Machine-learning estimates, not calculations

| Crystal | Space group | Case | Theory | Remark | Result |
|---|---|---|---|---|---|
| rutile titania | P4_2/mnm | defect pair of fluorine replacing oxygen and magnesium replacing titanium | ML-hybrid DFT (HSE06) | shallow levels aren't counted | transition level above valence band (+1/-1) 0.46 eV |
| monoclinic zirconium oxide | P2_1/c | defect pair of titanium replacing zirconium and a zirconium antisite on the oxygen site | ML-hybrid DFT (HSE06) | shallow levels aren't counted | transition level above valence band (+4/+3) 2.9 eV |
| gallium(III) antimonide (GaSb) | - | defect pair of magnesium replacing gallium and sodium replacing gallium | ML-predicted hybrid DFT (HSE06) | shallow levels aren't counted | transition level above valence band (-1/-2) 0.29 eV |
| orthorhombic yttrium trifluoride | Pnma | Pd(i) diffusion, 2+ charge state | ML-hybrid DFT (HSE06) | - | migration barrier 1.84 eV |
| bixbyite indium sesquioxide | - | defect pair of fluorine replacing oxygen and the nitrogen interstitial | surrogate hybrid DFT (HSE06) | shallow levels aren't counted | transition level above valence band (+2/0) 1.53 eV |
| hexagonal lanthanum(III) oxide | - | defect pair of iron replacing lanthanum and nitrogen replacing oxygen | ML-predicted hybrid DFT (HSE06) | - | binding energy (positive if they attract) (Fe_La(0) + N_O(+4) → Fe_La–N_O(+4)) 1.37 eV |
| α-quartz germanium oxide | P3_121 | selenium–vacancy pair moving on the oxygen sublattice, neutral charge state | estimated hybrid DFT (HSE06) | - | migration barrier 3.76 eV |
| 4H-carborundum | P6_3mc | defect pair of phosphorus replacing carbon and the cobalt interstitial | estimated hybrid DFT (HSE06) | - | binding energy (positive if they attract) (P_C(+1) + Co_i(-1) → P_C–Co_i(0)) 0.68 eV |
| HfO2 | Pca21 | I on O's site next to Li on Hf's site | surrogate hybrid DFT (HSE06) | - | binding energy (positive if they attract) (I_O(+1) + Li_Hf(-3) → I_O–Li_Hf(-2)) 2.19 eV |
| zinc-blende GaAs | F-43m | Lu on Ga's site next to interstitial Mn | ML-predicted hybrid DFT (HSE06) | shallow levels aren't counted | transition level above valence band (+1/0) 0.91 eV |
| gallium(III) phosphide (GaP) | - | Re(i) diffusion, 1+ charge state | ML-predicted DFT (r2SCAN) | - | migration barrier 1.24 eV |
| hafnium zirconate (HfZrO4) | Pc | defect pair of gallium replacing hafnium and phosphorus replacing hafnium, chemically ordered alloy | surrogate hybrid DFT (HSE06) | shallow levels aren't counted | transition level above valence band (+1/0) 0.78 eV |
| rhombohedral lithium metatantalate | R3c | B(i) diffusion, 1- charge state | ML-predicted hybrid DFT (HSE06) | - | migration barrier 1.44 eV |
| aluminium nitride (AlN) | - | defect pair of barium replacing aluminum and selenium replacing nitrogen | ML-estimated hybrid DFT (HSE06) | shallow levels aren't counted | transition level below conduction band (+3/+2) 5.47 eV |
| rhombohedral lanthanum aluminum oxide | - | defect pair of indium replacing lanthanum and zirconium replacing lanthanum | ML-estimated hybrid DFT (HSE06) | shallow levels aren't counted | transition level below conduction band (0/-1) 0.07 eV |
| indium gallium zinc oxide (InGaZnO4) | P2/m | defect pair of germanium replacing indium and manganese replacing zinc, chemically ordered alloy | ML-predicted hybrid DFT (HSE06) | shallow levels aren't counted | transition level above valence band (+2/+1) 0.9 eV |